* C$_8$H$_8$OS$_2$ [P2$_1$]: ML-r2SCAN+rVV10 Young's modulus 12.6 GPa